Within ML-DFT-HSE06, Si0.56Ta0.44O2.22 glass (remark: a learned potential made the glass) is found to have a predicted electronic band gap taking tail states into account of 5.1 eV.

Within ML-DFT-r2SCAN, MoMg on top of a-Al2O3 (remark: a learned potential made the glass; this method failed a lab check) is found to have an EWF of 3.4 eV.

The (11-24) surface of NaF [P63/mmc] (from the bulk band edges) was studied in ML-DFT-HSE06, where its E_vac − E_VBM equals 8.3 eV.

Ag3Ta on top of a-SiO2 was studied in ML-DFT-r2SCAN (remark: a learned potential made the glass), where its unrelaxed W_sep equals 0.2 J m-2.

K4Re6S13 [C2/c] was studied in ML-r2SCAN+rVV10, where its CBM effective mass equals 2.6 m_0.

the junction between AlSb0.5625As0.4375 and Al0.125In0.875P grown on AlP0.3125Sb0.6875(110) was studied in ML-HSE06+SOC (remark: this method failed a lab check), where its conduction band lineup (second layer measured from the first layer) equals -0.6 eV.

Within ML-DFT-r2SCAN, a Sr3YFeN4(20-1) slab [P2_1/m] is found to have an E_vac − E_VBM of 2.0 eV.

Within ML-DFT-r2SCAN, La5Y15In8SnSb3 [I4/mcm] is found to have a predicted E_g of 0.0 eV.